Values estimated by a neural network (not first-principles results)

Within ML-r2SCAN, Cr1 Ni6 V2 (space group C2/m) is found to have a formation energy per atom of -0.11 eV/atom.

Within ML-HSE06 + spin-orbit coupling, In0.875Ga0.125As/CdTe on AlP(001) (remark: this method failed a lab check) is found to have an Ev(In₀.₈₇₅Ga₀.₁₂₅As) - Ev(CdTe) of -0.23 eV.

Within ML-r2SCAN+rVV10, I-42d CuBS2(101) on F-43m CdS(110) (remark: this method failed a lab check) is found to have a work of separation (WoS) of 0.75 J/m².

Within ML-r2SCAN+rVV10, Pnma Cr3C(001) on P-6m2 TaN(10-10), fit 2 (remark: this method failed a lab check) is found to have a work of separation (WoS) of 4.24 J/m².

A Fᵢ center in Li4 O5 U1 (space group I4/m) (at the chemical potential limit most favorable to the defect) was studied in ML-r2SCAN with HSE06 band edges (remark: further charges may be stable), where its defect formation energy E^f for a mid-gap Fermi level equals 2.11 eV.

Os on AlGaAs2(001) was studied in ML-r2SCAN, where its interfacial energy σ equals 2.01 J/m².

Within ML-r2SCAN, VGeSbTe2Se2 (space group I4mm) is found to have a formation energy per atom of -0.33 eV/atom.

Li3Nb(TiO4)2 (space group C2/m) was studied in ML-r2SCAN+U, where its formation energy per atom equals -2.92 eV/atom.